Surrogate-model predictions for real and hypothetical materials (not simulated directly).

At the ML-HSE06 + spin-orbit coupling level, the AlAs<sub>1−x</sub>Sb<sub>x</sub> (x = 0.625)/Al<sub>x</sub>Ga<sub>1−x</sub>As (x = 0.3125) interface, strained to InP (001) (remark: this method failed a lab check) shows a barrier height for electrons going from AlAs<sub>0.375</sub>Sb<sub>0.625</sub> to Al<sub>0.3125</sub>Ga<sub>0.6875</sub>As of -0.39 eV.
At the ML-r²SCAN level, La<sub>8</sub>Co<sub>7</sub>NiGe<sub>24</sub> (I4mm) shows an electron-phonon resistivity at 300 K of 56 μΩ cm.